Estimates for ideal, clean interfaces

Crystal, Functional, Remark, Result
SrPd2 (111)/HfS2 (0001), ML-estimated r2SCAN+rVV10, this method failed a lab check: work of separation, work of separation per unit area 1.3 J/m^2
NiSb (10-11)/Ir2P (111), ML-estimated r2SCAN+rVV10, -, work of separation per unit area 2.9 J/m^2
film of TiN (001) on Ta2O5 (111), ML-estimated r2SCAN+rVV10, this method failed a lab check: a work of adhesion's change between two substrates, interface separation energy 1.1 J/m^2
MnIr (112)/Zr5Te4 (110), ML-estimated r2SCAN+rVV10, -, work of separation per unit area 2.2 J/m^2